Machine-learning estimates, not calculations

formula	symmetry	case	functional	result
zinc-blende SiGe	#216	nickel–carbon complex (Ni_Ge–C_i), compositionally ordered alloy	ML-estimated HSE06	association energy (positive = bound) for Ni_Ge× + C_i× ⇌ (Ni_Ge-C_i)× 1.4 eV
Al	Fm-3m	Lu migration by the vacancy mechanism, fcc, on Al's site, paired with a vacancy of Al	ML-r²SCAN	migration barrier 1.27 eV